Estimates, from a fitted model

Each compound, then its ML-estimated thermal conductivity [W/(m K)]
cubic Sr₀.₆La₀.₄Pd₂ (Fd3̄m, no. 227) | 24.6
Fe₀.₅₉Yb₁.₄₁Si₂O₇ | 4.25
Al₀.₆₉B₀.₃₁N | 20.3
Zr₁.₁₂Pt₀.₉₈Sb₀.₈₄₆Sn₀.₀₅₄ | 3.70
triclinic O10 Sb3 Tl3 (P1̄, no. 2) | 2.59
Ho6Bi2Ru | 1.95
La6NiTe2 | 1.81
monoclinic Ag1 S2 Sm1 (P2₁, no. 4) | 0.91
RbCaGaS3 | 1.52
Mg1 Ru3 S7 | 7.1
Li₀.₆₈Ag₀.₃₂InSe₂ | 1.44
Mn3 Sn2 Te6 | 1.17
Nb₁.₀₅Zr₀.₀₂S₂ | 7.7
Ca₂.₈₇Fe₀.₁₃Al₂Si₃O₁₂H₀.₂₈ | 5.7
Br4 Dy2 I2 Ir1 S2 | 0.92
Sb1 Se3 Y1 | 0.95
Ca1 O4 Si1 Zn1 | 2.60
Cr2 Ge1 La2 S5 Zn1 | 0.99
orthorhombic In2 O5 Si1 (Pnma, no. 62) | 5.9
cubic Cu2 O4 Pt1 (Fd3̄m, no. 227) | 5.9
S3 Sr1 | 1.80
Br17 Pb6 Rb3 Sn1 | 0.286
Rb0.8K0.2CaF3 | 2.19
Ag15 Cs4 Ta1 Te12 | 0.220